ML-r2SCAN meta-GGA gives RbNbS3 (P4mm) an estimated band gap E$_{g}$ of 0.3 eV.